Estimates, from a fitted model

# ML-estimated average atomic volume [Å³]; ML-estimated energy of formation [eV/atom]; ML-estimated bulk modulus [GPa]; ML-estimated Debye temperature [K]; ML-estimated highest optical mode frequency [cm-1]
RbYS2O7 15.0, -2.4, 37.9, 319, 1192
Al2CaF9Rb 13.2, -3.9, 64, 450, 685
Sr2Be2Zn3Si2Te11 29, -0.69, 33.5, 197, 495
O9P2Zn4 12.5, -2.3, 73, 384, 1156
Mn0.37Fe0.63In2O4 12.7, -1.8, 165, 405, 662
ordered Na0.5Rb0.5LaF4 15.6, -4.0, 58, 318, 413
H36N16Se4Sn 9.5, -0.11, 14.5, 303, 3258
CsYSe2 32, -2.0, 38.8, 218, 194